Machine-learning estimates, not calculations

rhombohedral LaAlO3, diffusing Co interstitials, q = +2; ML-predicted r2SCAN; migration barrier 2.44 eV
Y2O3, -1 state of P_O with a neighbouring V_O, bixbyite; surrogate r2SCAN; rate-limiting migration barrier 2.81 eV
diamond cubic Si (Fd-3m), single N atom replacing Si adjacent to interstitial Mn; ML-HSE06; energy lowering upon pairing, N_Si(0) + Mn_i(+1) → N_Si–Mn_i(+1) 1.86 eV
fluorite CaF2, one F atom in an interstitial position immediately neighbouring Br on the F sublattice; ML-estimated HSE06 (remark: shallow levels aren't counted); +1/0 charge-state transition energy above the VBM 2.69 eV